# Neural-network predictions for materials that may not exist (not simulated directly)

amorphous Al51Si39B10 oxynitride with 39% N
functional: ML-r²SCAN
remark: a learned potential made the glass
total dielectric constant (electronic + ionic): 7.7

C9H17NO4 (P21), N–H antisite pair, charge: 0
functional: ML-r²SCAN
defect formation energy E_form of a closely spaced antisite pair: 0.48 eV

hexagonal chromium aluminum carbide (0001) with an antiperovskite Ti3InN(100) overlayer
functional: ML-r2SCAN+rVV10
remark: this method failed a lab check
W_sep: 4.48 J/m2

Co2ZrSiB (I4mm), (110)-oriented surface
functional: ML-GGA-PBEsol
surface energy σ: 2.75 J/m2

Ag2BaSiSe2S2 (C2)
functional: ML-r²SCAN
static relative permittivity: 11.8

Bi2Te (P-3m1)
functional: ML-LDA
bulk modulus: 43.6 GPa

β-Ga2O3–β-(AlxGa1−x)2O3 (x = 0.625) heterointerface, pseudomorphic on β-Al0.75In0.5Ga0.75O3(−201)
functional: an ML model of a dielectric-dependent hybrid + spin-orbit coupling
remark: this method failed a lab check
VBO (first layer − the second layer): 0.26 eV

amorphous Ge26Sb20Te33S21
functional: ML-r²SCAN
remark: a learned potential made the glass
total dielectric constant (electronic + ionic): 30.0

HfCF8 (P21)
functional: ML-rev-vdW-DF2
estimated band gap: 6.14 eV

Cu2CrO6P (C2/m), (20-1)-oriented surface, from the bulk band edges
functional: ML-r²SCAN
VBM depth below vacuum: 6.27 eV

Mo3Mn (P4/nmm)
functional: ML-r²SCAN
E_form: 0.07 eV per atom

single-layer molybdenum ditelluride/lead(111) interface
functional: ML-r2SCAN+rVV10
unrelaxed work of separation W_sep: 0.43 J/m2